Machine-learning estimates for possibly hypothetical materials (not simulated directly)

According to ML-r²SCAN+rVV10, aluminum yttrium oxide glass (Al<sub>0.86</sub>Y<sub>0.14</sub>O<sub>1.5</sub>) (remark: a learned potential made the glass) has a formation energy of -3.3 eV/atom.